- La(111) on MgF2(110) (rutile structure): ML-r2SCAN+rVV10 (remark: this method failed a lab check) reversible work per unit area to separate the interface into two free surfaces 0.9 J m⁻²
- Nb2YCsO7 in Pmc21: ML-DD-r2SCANH estimated energy gap 4.9 eV
- amorphous Ti2Ta2O9 deposited on 3C-SiC: ML-r2SCAN with hybrid band edges (remark: a learned potential made the glass; this method failed a lab check) barrier height for electrons going from the semiconductor to the insulator 1.0 eV
- Fm-3m BaTe(100) on R-3c TeO3(01-12): ML-r2SCAN+rVV10 with HSE06 band edges barrier height for holes going from the film to the substrate 2.6 eV